{"compound": "CrInB2Rh4O12", "space_group": "R-3", "method": "ML-r2SCAN meta-GGA", "static dielectric constant": 11.1}
{"compound": "Cs4Li2SnGe3PbBr16", "space_group": "P-1", "method": "ML-r2SCAN+rVV10", "estimated band gap [eV]": 2.00}
{"compound": "Co(10-10) contact to single-layer Bi2Se3", "method": "ML-r2SCAN+rVV10", "unrelaxed work of separation [J/m²]": 3.24}
{"compound": "(10-1)-oriented SSiP surface", "space_group": "C2/m", "method": "ML-r2SCAN meta-GGA", "surface energy [J/m2]": 0.06}
{"compound": "(131)-oriented Al2GaIn4Au3Mg10As10 surface", "space_group": "C2", "method": "ML-r2SCAN meta-GGA", "surface energy [J/m2]": 0.63}
{"compound": "BaTi0.5Ge0.5O3/Ba0.5Sr0.5TiO3 grown on KTaO3(001)", "method": "an ML model of a dielectric-dependent hybrid+SOC", "remark": "this method failed a lab check", "hole barrier from the first layer into the second [eV]": -0.13}
{"compound": "tetragonal LaCuOS(001) grown on rock-salt MgO(100)", "method": "ML-r2SCAN+rVV10 with HSE06 band edges", "valence offset (film less substrate) [eV]": 2.09}
{"compound": "melt-quenched amorphous Al21.9Nb6.5Si5.7Ti1.8O64.1", "method": "ML-r2SCAN meta-GGA", "remark": "a learned potential made the glass", "formation energy [eV/atom]": -3.02}
{"compound": "Sc3TiO6", "space_group": "Ia-3", "system": "(110) surface, from the bulk band edges", "method": "ML-r2SCAN+U", "ionization energy [eV]": 3.62}
{"compound": "Ru2NiBa3O9", "space_group": "P63/mmc", "method": "ML-HSE06 hybrid DFT", "electronic permittivity": 5.31}
{"compound": "amorphous Si52Ge29B19 oxide", "method": "ML-r2SCAN+rVV10", "remark": "a learned potential made the glass", "Young's modulus [GPa]": 50.0}
{"compound": "NFO", "space_group": "I-42d", "method": "ML-r2SCAN, quasi-harmonic to first order", "mean linear thermal expansion at 300 K by r2SCAN [10⁻⁶/K]": 4.5}